Approximate values from a learned model for known or invented materials (not first-principles results).

When triclinic Y$_6$Ti$_2$SiO$_{12}$ (P-1) is calculated with ML-r²SCAN, the formation energy from the elements is -3.47 eV per atom. We ran ML-HSE06 on monoclinic Ce$_3$Ag$_2$O$_9$ (cerium silver oxide) (Cm) and found that its estimated bandgap energy is 1.86 eV. We ran ML-r²SCAN on a (001)-oriented surface of tetragonal La$_2$CuAu$_3$Zn$_4$ intermetallic (P-4m2) and found that its work function Φ is 3.56 eV. When CaPtF$_6$(11-20) deposited on AlNbO$_4$(001) is calculated with ML-r2SCAN+rVV10 with HSE06 band edges, the band offset VBM(CaPtF$_6$) − VBM(AlNbO$_4$) is -0.89 eV. When amorphous P74Si17Zr9 oxide is calculated with ML-r²SCAN (remark: a learned potential made the glass), the dielectric constant κ (static) is 5.52. When the Ga$_{0.5}$In$_{0.5}$P/AlP$_{0.875}$As$_{0.125}$ heterojunction on In$_{0.0625}$Al$_{0.9375}$P(001) is calculated with ML-HSE06+SOC (remark: this method failed a lab check), the band offset CBM(AlAs$_{0.125}$P$_{0.875}$) − CBM(In$_{0.5}$Ga$_{0.5}$P) is -0.45 eV. When CdTe(110) contacted by RhPb$_2$ is calculated with ML-r2SCAN with HSE06 band edges (remark: this method failed a lab check), the Schottky barrier to the conduction band is 0.26 eV. We ran ML-r²SCAN on rhombohedral Na$_3$CaMnN$_3$ (sodium calcium manganese nitride) (R-3) and found that its effective mass of electrons is 2.69 m₀. When spinel cadmium aluminum selenide is calculated with ML-r2SCAN, quasi-harmonic to first order, the direction-averaged linear expansion coefficient α$_L$(300 K) computed with the r2SCAN functional is 8.9 10⁻⁶/K. We ran ML-r2SCAN+U+rVV10 on orthorhombic Mg$_2$(Se$_2$O$_7$)(SeO$_4$) (Amm2) and found that its bulk modulus B$_0$ is 44.5 GPa. We ran ML-HSE06 on an Al-on-H substitution (Al$_\text{H}$) in triclinic C$_{20}$H$_{20}$N$_2$NiO$_{10}$ (P-1) (remark: further charges may be stable) and found that its (-1/0) defect level above the top of the valence band is 2.90 eV. When a vanadium-on-Ti substitution in orthorhombic Y$_2$TiO$_5$ (yttrium titanium oxide) (Pnma) is calculated with ML-r2SCAN with HSE06 band edges (remark: further charges may be stable), the (-1/0) defect level above the top of the valence band is 4.02 eV.